ML estimates for possibly hypothetical materials (not simulated directly).

We ran ML-r2SCAN+rVV10 on Th3PaZn4 in R-3m and found that its formation energy is -0.2 eV/atom.
When the a-Al0.5B0.5O0.6N0.6/1L-MoS2 interface is calculated with ML-r2SCAN with hybrid band edges (remark: a learned potential made the glass; this method failed a lab check), the electron barrier is 2.4 eV.